Machine-learning estimates, not calculations

## P-3m1 PtSe2(0001) on Fm-3m Rh(100)
ML-estimated r2SCAN+rVV10 results
work per unit area to separate the interface into two free surfaces: 2.11 J/m^2

## Ru(0001) [P6<sub>3</sub>/mmc]/AgCd<sub>2</sub>GaS<sub>4</sub>(100) [Pmn2<sub>1</sub>] interface
ML-estimated r2SCAN+rVV10 results
remark: this method failed a lab check: work of separation
work per unit area to separate the interface into two free surfaces: 2.07 J/m^2

## Sb<sub>2</sub>Te(0001) [P-3m1]/RuAl(110) [Pm-3m] interface
ML-estimated r2SCAN+rVV10 results
work per unit area to separate the interface into two free surfaces: 1.77 J/m^2

## V<sub>3</sub>Si(100) [Pm-3n]/ZrRu(100) [Pm-3m] interface
ML-estimated r2SCAN+rVV10 results
work per unit area to separate the interface into two free surfaces: 5.46 J/m^2

## C2/m Gd3BiO3(100) on Pm-3m TlBr(100)
ML-estimated r2SCAN+rVV10 results
work per unit area to separate the interface into two free surfaces: 0.43 J/m^2

## Pt(110) [Fm-3m]/NaErS<sub>2</sub>(10-14) [R-3m] interface
ML-estimated r2SCAN+rVV10 results
remark: this method failed a lab check: work of separation
work per unit area to separate the interface into two free surfaces: 2.01 J/m^2

## Ga<sub>2</sub>S<sub>3</sub>(010) [Cc]/GeTe(11-20) [R3m] interface
ML-estimated r2SCAN+rVV10 results
work per unit area to separate the interface into two free surfaces: 0.38 J/m^2

## P-3m1 Ti2O(01-11) on Pbcn Mo2C(010)
ML-estimated r2SCAN+rVV10 results
work per unit area to separate the interface into two free surfaces: 4.12 J/m^2

## YP(100) [Fm-3m]/LiC(101) [Immm] interface
ML-estimated r2SCAN+rVV10 results
remark: this method failed a lab check: work of separation
work per unit area to separate the interface into two free surfaces: 0.65 J/m^2

## interface between Sb(0001) and Sc-terminated ScB<sub>2</sub>(0001)
ML-estimated r2SCAN+rVV10 results
remark: this method has passed no lab check, and failed one on pairs that react
reversible work per unit area to separate the interface into two free surfaces: 1.6 J/m^2

## Ti(10-11) [P6<sub>3</sub>/mmc]/LaNi<sub>2</sub>(110) [Fd-3m] interface
ML-estimated r2SCAN+rVV10 results
work per unit area to separate the interface into two free surfaces: 3.58 J/m^2

## interface between Co(0001) and Pd<sub>2</sub>Si(11−21)
ML-estimated r2SCAN+rVV10 results
remark: this method has passed no lab check, and failed one on pairs that react
reversible work per unit area to separate the interface into two free surfaces: 3.41 J/m^2